ML-r2SCAN+rVV10 with HSE06 band edges predicts that tetragonal CuAu(001) on top of tetragonal CuInS2(110) (remark: this method failed a lab check) has an electron barrier height of 0.19 eV.
ML-r2SCAN+rVV10 with HSE06 band edges predicts that hexagonal Ti(10-10) on top of trigonal La2O3(0001) (remark: this method failed a lab check) has an electron barrier height of 1.07 eV.
ML-r2SCAN+rVV10 with HSE06 band edges gives cubic VN(100) on top of cubic Ar(100) (remark: this method failed a lab check) an electron barrier height of 2.95 eV.
ML-r2SCAN+rVV10 with HSE06 band edges gives tetragonal V5Si3(101) on top of rhombohedral RbSmS2(10-14), fit 2 (remark: this method failed a lab check; 4f levels left out) an electron barrier height of 0.44 eV.
ML-r2SCAN+rVV10 with HSE06 band edges gives cubic ScPd3(110) on top of rhombohedral Bi2Te2Se(0001) (remark: this method failed a lab check) an electron barrier height of -0.58 eV.
ML-r2SCAN+rVV10 with HSE06 band edges gives Fm-3m Rh(100) on Pbam PbZrO3(011) (remark: this method failed a lab check) an electron barrier height of 1.72 eV.
ML-r2SCAN+rVV10 with HSE06 band edges predicts that P6/mmm YCu5(11-21) on P63/mmc K3Sb(10-10) (remark: this method failed a lab check) has an electron barrier height of -0.12 eV.
ML-r2SCAN+rVV10 with HSE06 band edges predicts that fcc Al(111) on top of aragonite-type LaBO3(100) (remark: this method failed a lab check) has an electron barrier height of 2.22 eV.
ML-r2SCAN+rVV10 with HSE06 band edges predicts that trigonal Ti6O(0001) on top of trigonal HfS2(0001) (remark: this method failed a lab check) has an electron barrier height of 0.18 eV.
ML-r2SCAN+rVV10 with HSE06 band edges predicts that C49 ZrSi2(010) on top of enargite Cu3AsS4(010) (remark: this method failed a lab check) has an electron barrier height of 0.43 eV.
ML-r2SCAN+rVV10 with HSE06 band edges gives hexagonal Nb2GaC(0001) on top of tetragonal AlInP2(100) [zincblende (110)] (remark: this method failed a lab check) an electron barrier height of 0.77 eV.
ML-r2SCAN+rVV10 with HSE06 band edges predicts that tetragonal Ta2B(001) on top of tetragonal Pb2ZrTiO6(110) [perovskite (100)] (remark: this method failed a lab check) has an electron barrier height of 0.48 eV.
ML-r2SCAN+rVV10 with HSE06 band edges gives rutile RuO2(100) on top of monoclinic ScAl3N4(010) [wurtzite (11-20)] (remark: this method failed a lab check) an electron barrier height of 3.32 eV.
ML-r2SCAN+rVV10 with HSE06 band edges gives Fm-3m Rh(100) on P63/mmc GaS(0001) (remark: this method failed a lab check) an electron barrier height of 0.84 eV.
ML-r2SCAN+rVV10 with HSE06 band edges predicts that P63/mmc V2AlC(0001) on F-43m SiC(110) (remark: this method failed a lab check) has an electron barrier height of 0.45 eV.
ML-r2SCAN+rVV10 with HSE06 band edges predicts that I41md NbAs(001) on Pm-3m LaAlO3(100), fit 3 (remark: this method failed a lab check) has an electron barrier height of 0.86 eV.
ML-r2SCAN+rVV10 with HSE06 band edges gives Pm-3m LaMg(100) on R-3c InF3(10-14) (remark: this method failed a lab check) an electron barrier height of -0.12 eV.
ML-r2SCAN+rVV10 with HSE06 band edges gives tetragonal Sn(101) on top of pyroxene-type BiGaO3(010) (remark: this method failed a lab check) an electron barrier height of 0.81 eV.
ML-r2SCAN+rVV10 with HSE06 band edges gives Pnma TiSi(110) on P21/c La2Si2O7(001) (remark: this method failed a lab check) an electron barrier height of 2.78 eV.
ML-r2SCAN+rVV10 with HSE06 band edges gives L12 Ni3Si(110) on top of tetragonal Ba3In2O6(001) (remark: this method failed a lab check) an electron barrier height of -0.21 eV.
ML-r2SCAN+rVV10 with HSE06 band edges gives cubic LaTe(100) on top of trigonal AgScSe2(10-10) (remark: this method failed a lab check) an electron barrier height of 0.27 eV.
ML-r2SCAN+rVV10 with HSE06 band edges predicts that fcc Ni(111) on top of cubic CaTe(100) (remark: this method failed a lab check) has an electron barrier height of 0.50 eV.
ML-r2SCAN+rVV10 with HSE06 band edges gives C15 LuIr2(100) on top of cubic AlP(100) (remark: this method failed a lab check) an electron barrier height of 0.81 eV.
ML-r2SCAN+rVV10 with HSE06 band edges predicts that fcc Th(110) on top of trigonal GaPO4(0001) (remark: this method failed a lab check) has an electron barrier height of 1.33 eV.
ML-r2SCAN+rVV10 with HSE06 band edges predicts that cubic RuAl(111) on top of trigonal Mg4Ta2O9(0001) (remark: this method failed a lab check) has an electron barrier height of 2.14 eV.
ML-r2SCAN+rVV10 with HSE06 band edges gives hexagonal TaSi2(0001) on top of GaSe(0001) (P6_3/mmc) (remark: this method failed a lab check) an electron barrier height of 0.34 eV.
ML-r2SCAN+rVV10 with HSE06 band edges predicts that α-Pt2Si(112) on top of rhombohedral Bi2Te2Se(0001) (remark: this method failed a lab check) has an electron barrier height of -0.67 eV.
ML-r2SCAN+rVV10 with HSE06 band edges gives monoclinic Ir4Si5(100) on top of orthorhombic ZnGeN2(010) (remark: this method failed a lab check) an electron barrier height of 1.13 eV.
ML-r2SCAN+rVV10 with HSE06 band edges predicts that cubic Co2MnSi(111) on top of triclinic Nb2Se9(001) (remark: this method failed a lab check) has an electron barrier height of 0.73 eV.
ML-r2SCAN+rVV10 with HSE06 band edges predicts that hexagonal Nd(0001) on top of tetragonal SrTiN2(001) (remark: this method failed a lab check; 4f levels left out) has an electron barrier height of 0.02 eV.
ML-r2SCAN+rVV10 with HSE06 band edges predicts that L12 ThRh3(110) on top of tetragonal InGaSb2(100) [zincblende (110)] (remark: this method failed a lab check) has an electron barrier height of 0.04 eV.
ML-r2SCAN+rVV10 with HSE06 band edges predicts that hexagonal Ti(10-10) on top of hexagonal CuAlO2(10-10) (remark: this method failed a lab check) has an electron barrier height of 1.47 eV.